## In$_{2}$S$_{2}$Se$_{2}$Zn in No. 6
ML-r2SCAN meta-GGA results
hole effective mass m$_{p}$*: 0.7 m0

## GaH$_{5}$Ra in No. 2
ML-r2SCAN meta-GGA results
hole effective mass m$_{p}$*: 1.2 m0

## CsF$_{6}$NaZn$_{2}$ in No. 123
ML-r2SCAN meta-GGA results
hole effective mass m$_{p}$*: 1.5 m0

## B$_{2}$Ga$_{3}$S$_{21}$Sb$_{3}$Y$_{6}$ in No. 11
ML-r2SCAN+rVV10 results
hole effective mass m$_{p}$*: 4 m0

## CsNpO$_{3}$ in No. 205
ML-r2SCAN meta-GGA results
hole effective mass m$_{p}$*: 4 m0

## AcInMnTe$_{3}$ in No. 63
ML-r2SCAN+rVV10 results
hole effective mass m$_{p}$*: 0.7 m0

## Cs$_{2}$Na$_{4}$O$_{5}$Zn$_{2}$ in No. 12
ML-r2SCAN meta-GGA results
hole effective mass m$_{p}$*: 8 m0

## LiORb in No. 62
ML-r2SCAN meta-GGA results
hole effective mass m$_{p}$*: 7 m0